Rough figures, taken from calculations and perturbed at random.

For the SiGe (Ge content 93.75%)/Zn0.3125Mg0.6875S0.875Te0.125 interface, pseudomorphic on Ge(110), we find the approximate HSE06 + SOC VBM of Si0.0625Ge0.9375 relative to Zn0.3125Mg0.6875S0.875Te0.125 to be 2.12 eV.
Property: change in electron barrier height (ΔΦB,n); system: Al for Si in plane 2 (site 3, with 4 Si as neighbours) at a contact of amorphous Ni0.50Si0.50 on Si, sample 4; approximate r²SCAN (Ansatz, unrelaxed) value: 0.2 eV.
Evaluating the free energy of grain boundary segregation for Au alloyed with W (T = 650 K) with approximate r2SCAN gives 0.15 eV.
System: a pair made of a niobium-for-molybdenum substitution and an oxygen-for-sulfur substitution in molybdenite (MoS2) (P6_3/mmc, no. 194); functional: approximate r2SCAN; ΔE relative to the closest pair (lowest found, q = -1, d = 3.98 Å): 0.4 eV.
Note on Sn_Ge or Sn_Si at the Ge/Si(001) interface (1.69×10¹⁴ per cm²): segregation energy from bulk Ge with approximate r2SCAN is about -0.10 eV.
With the approximate HSE06 functional, the interstitial energy in the Si0.75Ge0.25 interior with respect to the main interface site for Li as an interstitial at the interface of Si on Si0.75Ge0.25(001) (1.66×10¹⁴ per cm²) (remark: the alloy is an ordered stand-in) works out to about 0.1 eV.
Method: approximate r2SCAN; property: ΔE (substituting for Si in Si atomic layer 2, relative to the main interface site); structure: sulfur occupying Ge or Si lattice sites at the interface of Si0.5Ge0.5 on (111)-oriented silicon (1.95×10¹⁴ per cm²) (remark: the alloy is an ordered stand-in); value: 0.0 eV.
Approximate HSE06 | a pair made of a hafnium-for-aluminum substitution and a silicon-for-aluminum substitution in sapphire (Al2O3) | pair binding energy (positive = bound) for (Hf_Al-Si_Al)^{2-} formed from Hf_Al^{-} + Si_Al^{-} | 2.08 eV
[approximate HSE06] The pair binding energy (positive = bound) for neutral defects for Lu on Hf's site next to interstitial Li in monoclinic HfO2 (P21/c) is about 5.2 eV.
Within approximate r²SCAN (VASP, relaxed), the change in electron barrier height (ΔΦB,n) for silicon contacted by amorphous Ti0.50Si0.50 (sample 23) with B in place of Si at site 1 of plane 4 (4 neighboring Si atoms) comes to 0.6 eV.
In this work, the E(solute at interface) − E(solute in bulk GaN) for scandium substituted for aluminum or gallium at the interface between Al0.25Ga0.75N and the GaN(0001) substrate (2.85×10¹⁴ per cm²) at the approximate r2SCAN level is about -0.01 eV.
Question: For the L12 ThRh3(100)/monoclinic AlNbO4(001) interface (remark: this method failed a lab check: a barrier's change between two metals on one substrate), what is the electron Schottky barrier in approximate r²SCAN+rVV10 with HSE06 band edges? Answer: about 1.11 eV.
For a system consisting of a WSe2/SbI3 heterobilayer (remark: this method failed a lab check: barrier for holes), the approximate r²SCAN+rVV10 with HSE06 band edges VBM of SbI3 relative to WSe2 is about -1.4 eV.
Note on Fm-3m K2S(110) on Pm-3m LaAlO3(110): CBM of K2S relative to LaAlO3 with approximate r²SCAN+rVV10 with HSE06 band edges is about -0.2 eV.
Going by approximate HSE06, the pair binding energy (positive = bound) for neutral defects for As on N's site next to As on N's site in wurtzite GaN (P63mc) should be about -0.13 eV.
For a system consisting of an oxygen divacancy in zircon (ZrSiO4), the approximate r2SCAN ε(0/2-) − Ev is 5.06 eV.
Density functional theory with approximate r2SCAN puts the migration barrier in all three dimensions for H_i diffusion in rhombohedral LaAlO3 (1+ charge state) at 0.45 eV.
As for a lanthanum-for-zirconium substitution in ordered Hf0.5Zr0.5O2 (Pc, no. 7, an ordered alloy) (remark: the host may rearrange around La_Zr(+1)), the ε(+/0) − Ev with approximate PBE0 comes out at 0.29 eV.
